Properties predicted by machine learning for known or invented materials (not first-principles results):

Task: estimate the ML-r2SCAN meta-GGA result for C2RhAu5 (Amm2, no. 38).
Answer: absorptive part of the interband relative permittivity at 1 eV 29

Q: What does ML-r2SCAN meta-GGA give for ScMnZn17 (R3m, no. 160)?
A: The absorptive part of the interband relative permittivity at 1 eV is 48.

Q: What does ML-r2SCAN meta-GGA give for CoScZn17 (P4/nmm, no. 129)?
A: The absorptive part of the interband relative permittivity at 1 eV is 48.

Task: estimate the ML-r2SCAN meta-GGA result for Ag4Au5Al (P4/mmm, no. 123).
Answer: absorptive part of the interband relative permittivity at 1 eV 30

Q: What does ML-r2SCAN meta-GGA give for ScSb2Ga2 (Immm, no. 71)?
A: The absorptive part of the interband relative permittivity at 1 eV is 35.

Q: What does ML-r2SCAN meta-GGA give for SrMg3Zn8 (P3m1, no. 156)?
A: The absorptive part of the interband relative permittivity at 1 eV is 66.

Q: What does ML-r2SCAN meta-GGA give for Sr2In2Ga2Sn (P-1, no. 2)?
A: The absorptive part of the interband relative permittivity at 1 eV is 26.

Q: What does ML-r2SCAN meta-GGA give for TiAgAuGe2 (I-4m2)?
A: The absorptive part of the interband relative permittivity at 1 eV is 33.